# Machine-learning estimates for possibly hypothetical materials (not first-principles results)

[ML-r2SCAN on a learned potential's paths] Be4TeS3 (P-43m), Be migration by the vacancy mechanism, charge: 2, path: the easiest: barrier height for migration = 1.3 eV
[ML-HSE06 on a learned potential's paths] monoclinic Rb2In2(TeO3)3F2 (Cm, No. 8), F vacancy migration, ion charge: -1, path: the easiest: barrier height for migration = 0.7 eV